At the ML-r²SCAN with HSE06 band edges level, YIr2 on 3C-SiC(110) (remark: this method failed a lab check) shows an electron barrier height of 0.70 eV. According to ML-r²SCAN with HSE06 band edges, Hf₂Au on an AlGaAs₂(001) substrate (remark: this method failed a lab check) has an electron barrier height of 0.73 eV. According to ML-r²SCAN with HSE06 band edges, TaNi₃ on a GaAs(100) substrate (remark: this method failed a lab check) has an electron barrier height of 0.67 eV. At the ML-r²SCAN with HSE06 band edges level, LaRh₂ on a GaP(110) substrate (remark: this method failed a lab check) shows an electron barrier height of 1.22 eV. According to ML-r²SCAN with HSE06 band edges, Ni₃Ge on a ZnO(0001) substrate (remark: this method failed a lab check) has an electron barrier height of 0.33 eV. At the ML-r²SCAN with HSE06 band edges level, Ti₃Pd₅ on a Ga₂AsP(001) substrate (remark: this method failed a lab check) shows an electron barrier height of 1.00 eV. According to ML-r²SCAN with HSE06 band edges, Pt₂Sn₃ on a SiGe(110) substrate (remark: this method failed a lab check) has an electron barrier height of 0.84 eV. According to ML-r²SCAN with HSE06 band edges, OsO₂ on a 4H-SiC(0001̄) substrate (remark: this method failed a lab check) has an electron barrier height of 1.63 eV. At the ML-r²SCAN with HSE06 band edges level, Pt₂Ga₃ on a Si(111) substrate, with Pt segregation (remark: this method failed a lab check) shows an electron barrier height of 0.68 eV. At the ML-r²SCAN with HSE06 band edges level, PdSi on a CdSe(0001) substrate (remark: this method failed a lab check) shows an electron barrier height of -0.03 eV. At the ML-r²SCAN with HSE06 band edges level, WIr3 on AlN(10-10) (remark: this method failed a lab check) shows an electron barrier height of 3.04 eV. According to ML-r²SCAN with HSE06 band edges, CoAl on AlN(0001) (remark: this method failed a lab check) has an electron barrier height of 2.61 eV. According to ML-r²SCAN with HSE06 band edges, TiIr₃ on a CdZnTe₂(110) substrate (remark: this method failed a lab check) has an electron barrier height of 0.59 eV. At the ML-r²SCAN with HSE06 band edges level, Y2C on GaN(000-1) (remark: this method failed a lab check) shows an electron barrier height of 0.37 eV. At the ML-r²SCAN with HSE06 band edges level, YAs on a ZnO(101̄0) substrate (remark: this method failed a lab check) shows an electron barrier height of -0.10 eV. According to ML-r²SCAN with HSE06 band edges, Ca₅Ge₃ on a Si(100) substrate (remark: this method failed a lab check) has an electron barrier height of 0.47 eV.